ML-r²SCAN gives amorphous As73Mg27 oxide (remark: a learned potential made the glass) a formation energy E_f of -2.13 eV atom⁻¹.
ML-r²SCAN predicts that amorphous Ta42Si29Ti29 oxynitride with 23% N (remark: a learned potential made the glass) has a formation energy E_f of -2.44 eV atom⁻¹.
ML-r²SCAN predicts that Si-La-Mg-O glass (cation ratio Si:La:Mg = 73:22:5) (remark: a learned potential made the glass) has a formation energy E_f of -3.10 eV atom⁻¹.
ML-r²SCAN gives Si34.48Mg0.7O55.09N9.72 glass (remark: a learned potential made the glass) a formation energy E_f of -2.57 eV atom⁻¹.
ML-r2SCAN+D3 predicts that gallium-germanium-arsenic-selenium glass (9 at.% Ga, 29 at.% Ge, 52 at.% As and 10 at.% Se) (remark: a learned potential made the glass) has a formation energy E_f of -0.10 eV atom⁻¹.
ML-r²SCAN gives Si20.4Y16.7O57.3N5.7 glass (remark: a learned potential made the glass) a formation energy E_f of -3.15 eV atom⁻¹.
ML-r²SCAN gives amorphous Sr53Se39La8 oxynitride with 35% N (remark: a learned potential made the glass) a formation energy E_f of -2.01 eV atom⁻¹.
ML-r2SCAN+D3 gives Ge5Te3Se2 glass (remark: a learned potential made the glass) a formation energy E_f of -0.01 eV atom⁻¹.
ML-r²SCAN gives Si31.2Al5.5O48.8N14.6 glass (remark: a learned potential made the glass) a formation energy E_f of -2.42 eV atom⁻¹.
ML-r2SCAN+D3 predicts that bismuth-germanium-tellurium-selenium glass (24 at.% Bi, 9 at.% Ge, 53 at.% Te and 14 at.% Se) (remark: a learned potential made the glass) has a formation energy E_f of -0.12 eV atom⁻¹.
ML-r2SCAN+D3 gives germanium-silicon-selenium glass (21 at.% Ge, 21 at.% Si and 58 at.% Se) (remark: a learned potential made the glass) a formation energy E_f of -0.25 eV atom⁻¹.
ML-r2SCAN+D3 gives germanium-silicon-arsenic-selenium-sulfur glass (14 at.% Ge, 13 at.% Si, 26 at.% As, 7 at.% Se and 40 at.% S) (remark: a learned potential made the glass) a formation energy E_f of -0.25 eV atom⁻¹.
ML-r2SCAN+D3 gives amorphous As33Te40Se27 (remark: a learned potential made the glass) a formation energy E_f of 0.06 eV atom⁻¹.
ML-r2SCAN+D3 predicts that amorphous Ga12Ge10Se78 (remark: a learned potential made the glass) has a formation energy E_f of -0.18 eV atom⁻¹.
ML-r2SCAN+D3 predicts that amorphous Sb23As6Se71 (remark: a learned potential made the glass) has a formation energy E_f of -0.06 eV atom⁻¹.
ML-r2SCAN+D3 gives germanium-silicon-sulfur glass (25 at.% Ge, 33 at.% Si and 42 at.% S) (remark: a learned potential made the glass) a formation energy E_f of -0.25 eV atom⁻¹.
ML-r2SCAN+D3 gives germanium-arsenic-antimony-selenium glass (43 at.% Ge, 5 at.% As, 25 at.% Sb and 27 at.% Se) (remark: a learned potential made the glass) a formation energy E_f of -0.02 eV atom⁻¹.
ML-r²SCAN gives Y18.2Si15.5Sc5O52.1N9.2 glass (remark: a learned potential made the glass) a formation energy E_f of -3.14 eV atom⁻¹.
ML-r²SCAN predicts that Ta/Si-doped Al2O3 glass (14 cation % Ta and 8 cation % Si) (remark: a learned potential made the glass) has a formation energy E_f of -3.07 eV atom⁻¹.
ML-r²SCAN gives Si28.1Ta7.5O43.8N20.6 glass (remark: a learned potential made the glass) a formation energy E_f of -2.21 eV atom⁻¹.
ML-r2SCAN+D3 predicts that amorphous As39Ge24S29Se8 (remark: a learned potential made the glass) has a formation energy E_f of -0.06 eV atom⁻¹.
ML-r2SCAN+D3 gives germanium-silicon-selenium glass (8 at.% Ge, 20 at.% Si and 72 at.% Se) (remark: a learned potential made the glass) a formation energy E_f of -0.28 eV atom⁻¹.
ML-r2SCAN+D3 gives gallium-silicon-selenium glass (50 at.% Ga, 12 at.% Si and 38 at.% Se) (remark: a learned potential made the glass) a formation energy E_f of -0.43 eV atom⁻¹.
ML-r2SCAN+D3 predicts that gallium-germanium-antimony-sulfur glass (16 at.% Ga, 32 at.% Ge, 18 at.% Sb and 34 at.% S) (remark: a learned potential made the glass) has a formation energy E_f of -0.21 eV atom⁻¹.
ML-r2SCAN+D3 predicts that silicon-selenium-sulfur glass (21 at.% Si, 21 at.% Se and 58 at.% S) (remark: a learned potential made the glass) has a formation energy E_f of -0.33 eV atom⁻¹.
ML-r²SCAN predicts that Si20.6Ti16.2O42.3N20.9 glass (remark: a learned potential made the glass) has a formation energy E_f of -2.26 eV atom⁻¹.
ML-r²SCAN gives amorphous Sb oxynitride with 10% N (remark: a learned potential made the glass) a formation energy E_f of -1.51 eV atom⁻¹.
ML-r2SCAN+D3 gives arsenic-selenium glass (59 at.% As and 41 at.% Se) (remark: a learned potential made the glass) a formation energy E_f of 0.03 eV atom⁻¹.
ML-r2SCAN+D3 predicts that germanium-silicon-tellurium-selenium glass (36 at.% Ge, 8 at.% Si, 37 at.% Te and 19 at.% Se) (remark: a learned potential made the glass) has a formation energy E_f of -0.03 eV atom⁻¹.
ML-r²SCAN gives (Si0.61Ti0.39)O2 glass (remark: a learned potential made the glass) a formation energy E_f of -2.95 eV atom⁻¹.
ML-r²SCAN gives Al/Sc-doped SiO2 glass (13 cation % Al and 11 cation % Sc) (remark: a learned potential made the glass) a formation energy E_f of -3.00 eV atom⁻¹.
ML-r2SCAN+D3 predicts that gallium-tellurium-selenium-sulfur glass (27 at.% Ga, 16 at.% Te, 42 at.% Se and 15 at.% S) (remark: a learned potential made the glass) has a formation energy E_f of -0.38 eV atom⁻¹.